Surrogate-model predictions for materials that may not exist (not first-principles results).

Calculations on an amorphous SiO₂/HfO₂ stack with an oxide layer whose cations are 75% samarium and 25% beryllium with ML-DFT (r2SCAN) (remark: a learned potential made the glass; this method failed a lab check; the HfO2 is largely crystalline) yield a V_th shift of -0.40 V.
Calculations on non-crystalline 72.3HfO₂·17.5Ta₂O₅·7.2ZrO₂·3Al₂O₃ with ML-r²SCAN+rVV10 (remark: a learned potential made the glass) yield a formation energy E_f of -3.5 eV per atom.
Calculations on orthorhombic TcGa₂Sn (space group No. 64) with ML-DFT (r2SCAN) yield a modulus of rigidity of 59 GPa.
With ML-DFT (r2SCAN), we obtain for ZrGa2SnP (space group I4mm) an E_form of -0.4 eV per atom.
With ML-r²SCAN, quasi-harmonic to first order, we obtain for EuPd4P12 (space group P21/m) a mean linear thermal expansion coefficient at 300 K from r2SCAN of 9 ppm/°C.
With ML-r²SCAN+rVV10, we obtain for an Ag (001)/HfSi₂ (111) stack (remark: this method failed a lab check) an interfacial work of separation of 1.9 J/m2.
Calculations on a neutral gallium vacancy in triclinic Mn₄GaCu (space group No. 2) (Ga-rich) with ML-DFT (r2SCAN) yield a ΔE_f of 1.8 eV.
With ML-r²SCAN+U, we obtain for monoclinic Ca₂AlZrO₆ (space group No. 14) an E_form of -3.2 eV per atom.
Calculations on tetragonal ordered CrIn₀.₅Ga₀.₅Sb₂O₆ (space group No. 83) with ML-r²SCAN+U, with HSE06's ε∞ yield a low-frequency dielectric constant of 14.
With ML-r²SCAN+rVV10 with HSE06 band edges, we obtain for a substitutional calcium impurity at the neodymium site in cubic NaNdTe₂ (space group No. 227) (in the growth that favours it most) (remark: further charges may be stable) a defect formation enthalpy with the Fermi energy at midgap of 0.1 eV.
Calculations on non-crystalline Ge₁₂As₈Sb₁₈Te₆₂ with ML-r²SCAN+rVV10 (remark: a learned potential made the glass) yield an E-modulus of 21 GPa.
Calculations on monoclinic BaRaPoO (space group No. 14) with ML-r²SCAN+rVV10 yield a hole effective mass of 1.0 m_0.
With ML-r²SCAN+rVV10 with HSE06 band edges, we obtain for P on S's site in Y2S3 (space group Fddd) (in the growth that favours it most) (remark: further charges may be stable) a defect formation enthalpy with the Fermi energy at midgap of 1.6 eV.
With ML-rev-vdW-DF2, we obtain for CdI2-type iridium ditelluride an E_form of -0.2 eV per atom.
Calculations on a V (110)/corundum-structured Ga₂O₃ (11−20) stack with ML-r²SCAN+rVV10 (remark: this method failed a lab check) yield an interfacial work of separation of 3.8 J/m2.
With ML-DFT (r2SCAN), we obtain for monoclinic K₄Ag₆CO₇ (space group No. 8) an effective mass of electrons of 0.8 m_0.
With ML-r²SCAN+rVV10, we obtain for monoclinic GeBr₃ (space group No. 12) an estimated bandgap energy of 3.1 eV.
With ML-hybrid DFT (HSE06), we obtain for the (011) surface of orthorhombic RuAsP (space group No. 19) (from the bulk band edges) an ionization potential (IP) of 5.2 eV.
Calculations on CdZnTe₂ (110) contacted by OsO₂ with ML-DFT (r2SCAN) yield a specific interface energy γ_i of -0.3 J/m2.
Calculations on tetragonal ordered Mg₀.₂Zn₀.₈Te (space group No. 82) (at 300 K) with ML-r²SCAN+rVV10 yield an isotope-pure lattice thermal conductivity (LTC) of 14 W/(m K).
Calculations on Na3HgF7 (space group P1) with ML-DFT (r2SCAN) yield a K_0 of 32 GPa.
With an ML model of the study of adsorption in HSE06 (starting from r²SCAN+rVV10's structures), we obtain for the (110) surface of tetragonal YTc₄Pd₂ (space group No. 136) a ΔE_ads(CO) at the HSE06 level of -2.2 eV.
With ML-r²SCAN+rVV10, we obtain for YGa2Co6 (space group P63/mmc) an E_form of -0.2 eV per atom.
With ML-DFT (r2SCAN), we obtain for a neutral beryllium vacancy in monoclinic beryllium orthophosphate (Be₃(PO₄)₂) (space group No. 14) (Be-rich) a ΔE_f of 9.7 eV.